Estimates, from a fitted model

# ML-estimated resistivity [μΩ-cm]; ML-estimated characteristic Debye temperature [K]; ML-estimated fusion temperature [kelvin]; ML-estimated shear modulus [GPa]
Al2Fe3: 87, 484, 1500, 71
SmSi4Pd9: 56, 280, 1600, 52
Zr2CI: 40.3, 341, 2200, 57
Pd0.02Pt0.98: 11.4, 239, 2000, 64
orthorhombic SiBPt (space group Pnma): 84, 357, 1400, 80
orthorhombic CaNdRu2N (space group Cmcm): 71, 271, 1600, 47
Y3MoW3: 62, 251, 1800, 47
SrFe2As0.6P1.4: 140, 351, 1600, 51
Ti3PtC2: 54, 507, 2400, 110
CeSi1.85Ge0.15 (space group I41/amd): 58, 353, 1800, 51
Er3Hf2Ti3Co7: 55, 295, 1400, 50
Zr5ZnGa3: 86, 337, 1800, 68
As2PrRu2: 108, 294, 1800, 60
SrGePd: 57, 224, 1400, 23
cubic In2Sn0.0951Pb0.8559 (space group Fd-3m): 48.1, 119, 430, 10
La0.34Lu0.66As: 121, 284, 2400, 51